Note: every value here is a machine-learned estimate of the named method's result; none was calculated or measured. Some random noise has been added.

Q: What is the estimated r2SCAN segregation energy (minimum dopant energy over interface sites minus its energy within the semiconductor) for a single Te atom replacing Si at the boundary between Si(110) and a film of Yb (fcc) (remark: an idealized interface)? A: about -2.6 eV.
As for a dopant-vacancy complex of composition SbV in Ge (Fd-3m) with an interstitial Pt atom attached, the trapping energy (energy released when the neutral cluster binds one more neutral interstitial) with estimated HSE06 comes out at about 3.4 eV.
In this work, the segregation energy per atom (most stable interface position minus a position inside the semiconductor) for F at an interstitial site at the plane of contact between ScPd2Ga (relaxed from COD 1523491) and Si(001) (remark: an idealized interface) at the estimated r2SCAN level is -1.1 eV.
When interstitial C bound to the dopant-decorated vacancy Si3V in germanium is treated with estimated HSE06, the interstitial detachment energy (cost of moving the added interstitial far from the cluster, all species neutral) is about 5.70 eV.
With estimated r2SCAN, the relaxed separation work for Pd(111) bonded to tugarinovite-type MoO2(100) with 7.3 atoms of F per square nanometre in between (remark: not checked against measurements) is 0.5 J/m2.
The estimated r2SCAN+rVV10 functional places the relaxed adhesion energy (work per area to split the interface, minimized over which surface keeps the impurity) for TiN(001)/Ti-ended TiB2(0001) (aluminium diboride structure) with Cl at 1/4 monolayer coverage between film and substrate (remark: this method has passed no lab check, and failed one on pairs that react) at 0.4 J/m².
Density functional theory with estimated r2SCAN+rVV10 puts the relaxed work of separation (cost per unit area of detaching the film, with the impurity on the more favourable face) for the Mo(110)/antifluorite-type Na2O(111) junction incorporating O at 0.80 monolayer coverage (remark: this method failed a lab check: a work of adhesion's change between two substrates) at about 0.8 J/m2.
Estimated HSE06 predicts the pairwise binding energy for Ge on the Mo sublattice in the first coordination shell of Br on the S sublattice in bulk 2H-MoS2 (remark: all defects neutral) to be 1.93 eV.
The attachment energy (one extra neutral interstitial joining a neutral cluster, positive if bound) for Zr at an interstitial site attached to the N2V complex in silicon, according to estimated HSE06, is about 3.61 eV.
Modelling a vacancy whose nearest neighbours include two N and two Se in silicon (remark: all defects neutral) with estimated HSE06, one finds that the total cluster binding energy is 10.8 eV.
Applied to rock-salt MgO with the C_i defect sitting right next to one B atom in place of a host Mg atom, estimated HSE06 gives the association energy (energy released on pairing, with all species neutral) as 5.31 eV.
The estimated HSE06 value of the neutral-interstitial binding energy for vanadium at an interstitial site added to a vacancy decorated with four N on adjacent substitutional sites in germanium is 2.4 eV.
In the case of a dopant-vacancy complex of composition GaMg3V in silicon, the full dissociation energy (cost of separating the cluster into a vacancy and individual dopants, all neutral) from estimated HSE06 is about 6.4 eV.
The interfacial dopant segregation energy for a substitutional S atom at the interface that Si(110) forms with Sb (remark: an idealized interface), according to estimated r2SCAN, is about -1.5 eV.
[estimated HSE06] The association energy (energy released on pairing, with all species neutral) for Y at a site normally held by Zr and one W atom in an interstitial position in adjacent positions in the Hf0.5Zr0.5O2 in hafnia's polar orthorhombic form, with Hf and Zr in alternate (001) planes lattice is about 5.0 eV.
